ML-HSE06 gives Br_N in Sr3Co(CN)3 in P6_3/m (remark: further charges may be stable) a transition level ε(+1/0) measured from the VBM of 0.69 eV.
ML-r2SCAN with HSE06 band edges gives Cl_O in NaNO in P2_1/c (remark: further charges may be stable) a transition level ε(+1/0) measured from the VBM of 1.48 eV.
ML-r2SCAN+rVV10 with HSE06 band edges predicts that Te_Cd in cadmium indium telluride in I-4 (remark: further charges may be stable) has a transition level ε(+1/0) measured from the VBM of 0.48 eV.
ML-r2SCAN+rVV10 with HSE06 band edges gives Cl_O in PtO2N2 in R-3m (remark: further charges may be stable) a transition level ε(+1/0) measured from the VBM of 1.71 eV.